{"formula": "LaScO3/LaGa0.75Sc0.25O3 on SrSnO3(001)", "xc": "an ML model of a dielectric-dependent hybrid + SOC", "remark": "this method failed a lab check", "valence band offset ΔE_v (positive if lower in LaGa0.75Sc0.25O3) [eV]": -0.04}
{"formula": "amorphous silicon scandium titanium oxide (Sc/(Si+Sc+Ti) = 0.4, Ti/(Si+Sc+Ti) = 0.09)", "xc": "ML-DFT (r2SCAN)", "remark": "a learned potential made the glass", "ΔE_f [eV/atom]": -3.21}
{"formula": "magnesium tin arsenide MgSnAs2", "sg": "I-42d, tetragonal", "case": "Na on the Mg site (Na_Mg), optimal growth conditions for forming the defect", "xc": "ML-r2SCAN+rVV10 with HSE06 band edges", "remark": "further charges may be stable", "defect formation enthalpy with the Fermi energy at midgap [eV]": 1.25}
{"formula": "lanthanum niobium fluoride LaNbF7", "sg": "P-1, triclinic", "xc": "ML-r2SCAN+rVV10", "modulus of elasticity in shear [GPa]": 23.9}
{"formula": "crystalline NbTiN2 in contact with a-ZrO2", "xc": "ML-DFT (r2SCAN)", "remark": "a learned potential made the glass", "rigid work of separation [J/m^2]": 2.03}
{"formula": "AgTiPO5", "sg": "P-1, triclinic", "xc": "ML-hybrid DFT (HSE06)", "estimated band-gap energy [eV]": 3.52}
{"formula": "amorphous ZnAlON (37.4 at.% Zn, 11.8 at.% Al, 42.2 at.% O and 8.6 at.% N)", "xc": "ML-r2SCAN with HSE06's shift", "remark": "a learned potential made the glass; this method failed a lab check", "estimated Tauc bandgap E_g [eV]": 2.53}
{"formula": "ZrSi on GaN(0001)", "xc": "ML-r2SCAN with HSE06 band edges", "remark": "this method failed a lab check", "n-type Schottky barrier height [eV]": 0.73}
{"formula": "1L-MoSe2 contacted by RuO2(110)", "xc": "ML-r2SCAN+rVV10", "unrelaxed W_sep [J/m^2]": 0.42}
{"formula": "Ti2Ga on CdZnTe2(001)", "xc": "ML-DFT (r2SCAN)", "interfacial energy [J/m^2]": 0.50}
{"formula": "strontium barium iridium oxide Sr7BaIr2O12", "sg": "R32, rhombohedral", "xc": "ML-PBEsol+U", "optical dielectric constant": 5.81}
{"formula": "amorphous Al–As–Te–Se (18 at.% Al, 14 at.% As, 25 at.% Te and 43 at.% Se)", "xc": "an ML model of a learned potential", "mass density ρ_m [g/cm3]": 4.52}